| Compound | Symmetry | System | Theory | Formation energy of a close antisite pair [eV] |
|---|---|---|---|---|
| rhombohedral Fe3AlC | R-3m | Al_Fe + Fe_Al antisite pair, charge: 0 | ML-r2SCAN | 1.49 |
| orthorhombic RhSi2 | Cmce | Si_Rh + Rh_Si antisite pair, charge: 0 | ML-r2SCAN | 2.39 |
| orthorhombic Mn2CoMg | Imm2 | Co_Mn + Mn_Co antisite pair, charge: 0 | ML-r2SCAN | -0.01 |
| orthorhombic Mg5Si | Cmmm | Si_Mg + Mg_Si antisite pair, charge: 0 | ML-r2SCAN | 0.68 |
| CrFe2 | Cmmm | Fe and Cr on each other's sites, charge: 0 | ML-r2SCAN | -0.17 |
| orthorhombic Li2(OH)Cl | Pnma | H_Li + Li_H antisite pair, charge: 0 | ML-r2SCAN | 1.58 |
| orthorhombic NbMnAs | Pnma | Mn_Nb + Nb_Mn antisite pair, charge: 0 | ML-r2SCAN | 1.27 |
| hexagonal CaRh3Be2 | P6/mmm | Be_Ca + Ca_Be antisite pair, charge: 0 | ML-r2SCAN | 3.21 |
| orthorhombic NbV4NiAg2O13 | Cmmm | Ni/V site exchange, charge: 0 | ML-r2SCAN+U | 0.95 |
| Hf4TiSnC4 | P63mc | Sn and Ti on each other's sites, charge: 0 | ML-r2SCAN | 4.82 |
| monoclinic Li3NbO4 | C2/c | Li_Nb + Nb_Li antisite pair, charge: 0 | ML-r2SCAN | 1.80 |
| IrGa | Pnma | Ir and Ga on each other's sites, charge: 0 | ML-r2SCAN | 1.98 |